Estimates, from a fitted model

# ML-estimated characteristic Debye temperature [K]; ML-estimated thermal conductivity λ [W/(m K)]; ML-estimated formation enthalpy [eV/atom]
Ba$_{6}$F$_{34}$Fe$_{2}$K$_{4}$Ti$_{3}$ 288, 1.25, -3.6
Sr$_{3}$TiFe$_{0.85}$Bi$_{0.15}$O$_{6.76}$ 458, 1.92, -3.0
ErNi3.81B1.19 392, 22.7, -0.48
B$_{2}$CPd$_{2}$Sc 385, 16.7, -0.52
OSr$_{2}$Zr$_{4}$ (Fd$\bar{3}$m) 251, 2.04, -0.9
Fe0.19Rh0.81 432, 48.0, -0.05
B$_{2}$CLu (R$\bar{3}$m) 552, 38.4, -0.59
ZrAs1.7S0.3 369, 4.71, -1.1
CuH$_{6}$Yb$_{2}$ 350, 18.8, -0.46
Cr$_{0.83}$Fe$_{1.17}$As 349, 3.86, -0.21
B2Rh3Y 524, 25.8, -0.73
Mn1.6Co0.4 440, 16.0, -0.09
Sb0.05P0.95 315, 8.4, -0.01
ErFe4Sb12 302, 1.46, -0.20
NdMnMg 226, 2.34, -0.10
Nb$_{0.09}$V$_{0.91}$ 359, 18.3, -0.06
EuMg13 343, 27.4, -0.05
F$_{6}$RhTl 242, 1.91, -1.8
Ti3Al0.2Ga0.8 437, 6.5, -0.31
Ba9Fe8Se24 189, 0.94, -1.2
V$_{0.06}$Cr$_{0.94}$ (Im$\bar{3}$m) 614, 37.7, 0.06
Ga$_{0.41}$FeGe$_{2.59}$ 387, 6.9, -0.08
Zn$_{8}$Cu$_{3.75}$In$_{1.25}$ 333, 63, -0.12
YBe13 1009, 59, -0.18
Ag$_{2}$As$_{3}$ 199, 0.79, 0.03
Ni$_{0.23}$Co$_{0.77}$ 459, 119, -0.04
TiFeSb 347, 11.9, -0.45
FeIrO$_{6}$Sr$_{2}$ 380, 4.18, -2.1
BaLaCdO4 319, 1.68, -2.7
Ir$_{9}$Mg$_{2}$Y 257, 13.7, -0.32
VMo2 421, 103, -0.07
Cs$_{3}$O$_{6}$TaZn$_{2}$ 236, 1.09, -2.3